Estimated by a model fitted to DFT

ML-predicted r2SCAN+rVV10 gives Nb2C(100) on cubic BN(110) (remark: this method failed a lab check: work of separation) a work of separation of 2.18 J/m².
ML-predicted r2SCAN+rVV10 gives P63/m Ti3Se4(11-20) on C2/m Nb2Se(001) a work of separation of 0.44 J/m².
ML-predicted r2SCAN+rVV10 predicts that Ti2N(210) on TiAlN2(001) [rock salt (100)] has a work of separation of 3.35 J/m².
ML-predicted r2SCAN+rVV10 predicts that Ru(0001) on YSF(0001) (remark: this method failed a lab check: work of separation) has a work of separation of 0.72 J/m².
ML-predicted r2SCAN+rVV10 predicts that NiTe2(0001) on YSF(0001) (remark: this method failed a lab check: work of separation) has a work of separation of 0.29 J/m².
ML-predicted r2SCAN+rVV10 gives Pmmn RuB2(001) on P-31m Ta2N(10-10) a work of separation of 4.05 J/m².
ML-predicted r2SCAN+rVV10 predicts that SmRh(110) on PtCoO2(01-12) has a work of separation of 3.09 J/m².
ML-predicted r2SCAN+rVV10 gives Cmcm Nb2B3(111) on Pm-3m TiTc(110) a work of separation of 4.35 J/m².
ML-predicted r2SCAN+rVV10 gives LaRu2(100) on Rh2O3(100) (remark: this method failed a lab check: work of separation) a work of separation of 3.74 J/m².
ML-predicted r2SCAN+rVV10 predicts that SnO2(100) on CdO(100) has a work of separation of 0.67 J/m².
ML-predicted r2SCAN+rVV10 predicts that As2SO6(001) on Ta2O5(100) has a work of separation of 0.7 J/m².
ML-predicted r2SCAN+rVV10 predicts that Nb(110) on Na2PtO2(010) (remark: this method failed a lab check: work of separation) has a work of separation of 1.65 J/m².
ML-predicted r2SCAN+rVV10 predicts that YPt3(111) on LaOF(001) (remark: this method failed a lab check: work of separation) has a work of separation of 1.12 J/m².
ML-predicted r2SCAN+rVV10 predicts that YCu5(10-10) on ScN(100) (remark: this method failed a lab check: work of separation) has a work of separation of 1.79 J/m².
ML-predicted r2SCAN+rVV10 predicts that P4/nmm BiOBr(001) on F-43m AlSb(100) has a work of separation of 0.5 J/m².
ML-predicted r2SCAN+rVV10 predicts that YCuS2(001) on Nd2O2S(0001) has a work of separation of 0.65 J/m².
ML-predicted r2SCAN+rVV10 gives Nb2AlC(0001) on ZrRh3(110) a work of separation of 5.44 J/m².
ML-predicted r2SCAN+rVV10 predicts that VIr3(100) on Bi2Ir2O7(100) has a work of separation of 3.39 J/m².
ML-predicted r2SCAN+rVV10 gives P21/c As2Se3(010) on Pm-3m BaSnO3(110) a work of separation of 0.64 J/m².
ML-predicted r2SCAN+rVV10 gives TlBr(110) on Pb2ZrTiO6(110) [perovskite (100)] a work of separation of 0.67 J/m².
ML-predicted r2SCAN+rVV10 predicts that SrNbO3(100) on Bi2In4S9(001) (remark: this method failed a lab check: work of separation) has a work of separation of 1.99 J/m².
ML-predicted r2SCAN+rVV10 gives OsP2(010) on ferroelectric orthorhombic HfO2(210) a work of separation of 1.28 J/m².
ML-predicted r2SCAN+rVV10 predicts that TiRe(110) on B6As(10-11) (remark: this method failed a lab check: work of separation) has a work of separation of 4.99 J/m².
ML-predicted r2SCAN+rVV10 predicts that P6/mmm YB2(11-20) on Fm-3m Al(111) has a work of separation of 2.31 J/m².